Values estimated by a neural network for possibly hypothetical materials

When LaHf2CuSn (space group No. 107) is calculated with ML-r2SCAN, the free-carrier plasma frequency is 2.9 eV. When Fe3Pt5 (space group P4/mmm) is calculated with ML-r2SCAN, the free-carrier plasma frequency is 5.9 eV. We ran ML-r2SCAN on MgRu6 (space group No. 166) and found that its free-carrier plasma frequency is 5.1 eV. When YNi3AuB (space group P6/mmm) is calculated with ML-r2SCAN, the free-carrier plasma frequency is 4.0 eV. We ran ML-r2SCAN+rVV10 on CuSiSe2S4 (space group No. 16) and found that its free-carrier plasma frequency is 1.3 eV. We ran ML-r2SCAN on La5Ag2Si2 (space group No. 64) and found that its free-carrier plasma frequency is 1.8 eV. We ran ML-r2SCAN on Ca5Sn4 (space group C2/m) and found that its free-carrier plasma frequency is 1.7 eV. When Ba4InCuAu2 (space group Imm2) is calculated with ML-r2SCAN, the free-carrier plasma frequency is 2.5 eV. We ran ML-r2SCAN on Ca4Ga5As (space group Immm) and found that its free-carrier plasma frequency is 3.2 eV. We ran ML-r2SCAN on TiCu6Zn5 (space group No. 65) and found that its free-carrier plasma frequency is 4.2 eV. We ran ML-r2SCAN+rVV10 on Pu2Sc4Bi6Sb (space group No. 63) and found that its free-carrier plasma frequency is 2.0 eV. We ran ML-r2SCAN, from the Fermi surface on Zr4CN3 (space group No. 164) and found that its mean plasma frequency is 4.6 eV. When Y4AsTe3 (space group R-3m) is calculated with ML-r2SCAN+rVV10, the free-carrier plasma frequency is 3.8 eV. We ran ML-r2SCAN on Ca7AlZn3In (space group No. 156) and found that its free-carrier plasma frequency is 2.4 eV. We ran ML-r2SCAN on Zr6Zn7Ir4W2 (space group P4mm) and found that its free-carrier plasma frequency is 2.8 eV. We ran ML-r2SCAN on Hf4Te5 (space group P63/mmc) and found that its free-carrier plasma frequency is 2.1 eV. When CuMgPtS4 (space group No. 74) is calculated with ML-r2SCAN, the free-carrier plasma frequency is 1.8 eV. We ran ML-r2SCAN on Ni5Ir (space group C2/m) and found that its free-carrier plasma frequency is 5.3 eV. When Ta5SnB2 (space group No. 140) is calculated with ML-r2SCAN, the free-carrier plasma frequency is 3.1 eV. We ran ML-r2SCAN on NbAgAu2 (space group No. 123) and found that its free-carrier plasma frequency is 6.4 eV. When Ba2Zn3Co3Pt2 (space group Fmm2) is calculated with ML-r2SCAN, the free-carrier plasma frequency is 2.3 eV. When Ca3PdSb (space group No. 11) is calculated with ML-r2SCAN+rVV10, the free-carrier plasma frequency is 2.0 eV. We ran ML-r2SCAN, from the Fermi surface on Li4Ca3Bi4 (space group No. 71) and found that its mean plasma frequency is 1.9 eV. When Ca2YMg16In2Ga8 (space group R32) is calculated with ML-r2SCAN, the free-carrier plasma frequency is 3.3 eV. We ran ML-r2SCAN on Ni2Pd3Cu2Au (space group No. 99) and found that its free-carrier plasma frequency is 5.4 eV. When Zr2Pt3Al5 (space group No. 36) is calculated with ML-r2SCAN, the free-carrier plasma frequency is 3.2 eV. We ran ML-r2SCAN on AgCuSe2 (space group No. 12) and found that its free-carrier plasma frequency is 3.0 eV. When Ba5Al5P (space group No. 187) is calculated with ML-r2SCAN, the free-carrier plasma frequency is 1.3 eV. When Zr2Rh5P2 (space group No. 143) is calculated with ML-r2SCAN, the free-carrier plasma frequency is 2.0 eV. When V2Ni4Pt3 (space group No. 12) is calculated with ML-r2SCAN, the free-carrier plasma frequency is 3.0 eV. When HfPdAl (space group P-62m) is calculated with ML-r2SCAN, the free-carrier plasma frequency is 3.1 eV. When Ba3MgGa (space group No. 63) is calculated with ML-r2SCAN+rVV10, the free-carrier plasma frequency is 2.3 eV.